Properties predicted by machine learning for possibly hypothetical materials (not first-principles results):

When rhombohedral OsCuO2 (#155) is calculated with ML-HSE06, the predicted band gap is 1.03 eV.
We ran ML-r2SCAN on amorphous SiO2/HfO2 with an oxide layer of 75% Gd and 25% Nd (remark: a learned potential made the glass; this method failed a lab check; the HfO2 is largely crystalline) and found that its threshold shift is -0.485 V.
We ran ML-r2SCAN on a (103)-oriented orthorhombic IrMg3 surface (#62) and found that its work function is 3.65 eV.
We ran ML-r2SCAN on orthorhombic Sc3CoP2 (#62) and found that its plasma frequency is 1.40 eV.